Machine-learning estimates, not calculations

crystal; symmetry; system; method; remark; result
hafnon (hafnium silicate); -; C_O–Y_Hf complex; ML-estimated HSE06; shallow levels aren't counted; transition level below conduction band (+2/+1) 4.48 eV
hexagonal gallium nitride; -; Ni_Ga–Y_Ga complex; ML-HSE06; shallow levels aren't counted; transition level below conduction band (0/-1) 2.18 eV
2H-tungsten diselenide; -; In_W–Te_Se complex; estimated HSE06; shallow levels aren't counted; transition level below conduction band (0/-1) 1.13 eV
HZO; No. 7; B_Zr–Ta_Hf complex, ordered alloy phase; surrogate HSE06; shallow levels aren't counted; transition level below conduction band (0/-1) 0.7 eV
diamond cubic silicon; -; Te_Si–Kᵢ complex; surrogate HSE06; shallow levels aren't counted; transition level below conduction band (+2/+1) 0.75 eV
wurtzite zinc oxide; No. 186; Ba_Zn–Cᵢ complex; ML-estimated HSE06; shallow levels aren't counted; transition level below conduction band (+1/0) 0.66 eV
rhombohedral LaAlO3; R-3c; B on La's site next to interstitial Mn; estimated HSE06; shallow levels aren't counted; transition level below conduction band (+4/+3) 4.35 eV
rutile titanium dioxide; No. 136; N_O–Nᵢ complex; ML-HSE06; shallow levels aren't counted; transition level below conduction band (0/-2) 1.1 eV
zircon-type ZrSiO₄; -; Ga_Zr–Mn_Si complex; ML-HSE06; shallow levels aren't counted; transition level below conduction band (0/-1) 4.29 eV
antiferrodistortive STO; -; Fe_Ti–In_Sr complex; ML-predicted HSE06; shallow levels aren't counted; transition level below conduction band (+3/+2) 3.02 eV
cuprite copper(I) oxide; -; Na_Cu–Crᵢ complex; surrogate HSE06; shallow levels aren't counted; transition level below conduction band (+2/+1) 1.29 eV
m-hafnia; -; Cuᵢ–Nᵢ complex; estimated HSE06; shallow levels aren't counted; transition level below conduction band (-2/-4) 0.19 eV
zinc telluride; No. 216; In_Zn–Cᵢ complex; estimated HSE06; shallow levels aren't counted; transition level below conduction band (+1/0) 1.22 eV
monoclinic gallium(III) oxide; -; Nᵢ–Oᵢ complex; surrogate HSE06; shallow levels aren't counted; transition level below conduction band (+2/+1) 3 eV
zinc-blende gallium arsenide; No. 216; I_As–Crᵢ complex; surrogate HSE06; shallow levels aren't counted; transition level below conduction band (+3/+2) 1.16 eV
zinc-blende gallium phosphide; -; Te_P–Coᵢ complex; ML-HSE06; shallow levels aren't counted; transition level below conduction band (+2/+1) 0.83 eV
theta-Al2O3; C2/m; F on O's site next to interstitial Li; ML-estimated HSE06; shallow levels aren't counted; transition level below conduction band (+2/0) 1.49 eV
zinc-blende aluminum arsenide; No. 216; Al_As–Sn_Al complex; ML-predicted HSE06; shallow levels aren't counted; transition level below conduction band (+1/0) 1.47 eV
wurtzite AlN; P63mc; Ge on Al's site next to Te on N's site; ML-estimated HSE06; shallow levels aren't counted; transition level below conduction band (-1/-2) 0.08 eV
4H-SiC; P63mc; vanadium (V, which isn't a vacancy) on C's site next to vanadium (V, which isn't a vacancy) on Si's site; ML-estimated HSE06; shallow levels aren't counted; transition level below conduction band (+1/0) 1.76 eV